Surrogate-model predictions

ML-HSE06 hybrid DFT predicts that the (Va(O) + Cu(i)) complex in monoclinic HfO2 (P21/c, #14) (remark: shallow levels aren't counted) has an Ec − ε(+3/+1) of 2.53 eV.
estimated HSE06 hybrid DFT predicts that the (B(C) + Sn(Si)) complex in 4H-SiC has a pair binding energy for Fermi energy at the conduction band edge (energy cost of separating the pair) of 0.1 eV.
ML-predicted HSE06 hybrid DFT gives the (Sc(Al) + Va(Al)) complex in theta-Al2O3 a pair binding energy for Sc(Al)[0] + Va(Al)[-3] ⇌ (Sc(Al)–Va(Al))[-3] (energy cost of separating the pair) of 0.19 eV.